Estimated by a model fitted to DFT

LaVO4(010) (P21/c) grown on MgCN2(01-12) (R-3m) by ML-predicted r2SCAN+rVV10 => work of separation 0.58 J/m²
Pd2Si(11−21)/RuAl(110) interface by ML-predicted r2SCAN+rVV10 (remark: this method has passed no lab check, and failed one on pairs that react) => work of separation 3.61 J/m²
RuAl(100) (Pm-3m) grown on Ti3AlN(100) (Pm-3m) by ML-predicted r2SCAN+rVV10 => work of separation 7.13 J/m²
W(110) (Im-3m) grown on AgAlTe2(101) (I-42d) by ML-predicted r2SCAN+rVV10 (remark: this method failed a lab check: work of separation) => work of separation 2.03 J/m²
Li(110) (Im-3m) grown on Ir(111) (Fm-3m) by ML-predicted r2SCAN+rVV10 => work of separation 3.3 J/m²
Tc(10-10) (P63/mmc) grown on Cr2AlC(10-10) (P63/mmc) by ML-predicted r2SCAN+rVV10 => work of separation 3.6 J/m²
Ni(111) (Fm-3m) grown on V5Si3(110) (I4/mcm) by ML-predicted r2SCAN+rVV10 => work of separation 4.56 J/m²
Mn2Au(001) (I4/mmm) grown on Ba3SiO5(001) (I4/mcm) by ML-predicted r2SCAN+rVV10 (remark: this method failed a lab check: work of separation) => work of separation 0.93 J/m²
Tb2O2Te(101) (I4/mmm) grown on SrZnO2(100) (Pnma) by ML-predicted r2SCAN+rVV10 => work of separation 1.49 J/m²
TmIn3(100) (Pm-3m) grown on Ti3AlN(100) (Pm-3m) by ML-predicted r2SCAN+rVV10 => work of separation 2.5 J/m²
I4/mmm WSi2(001) on I4/mmm SnF4(001) by ML-predicted r2SCAN+rVV10 (remark: this method failed a lab check: work of separation) => work of separation 1.45 J/m²
Pnma YFeO3(110) on R-3c LaAlO3(10-11) by ML-predicted r2SCAN+rVV10 => work of separation 3.33 J/m²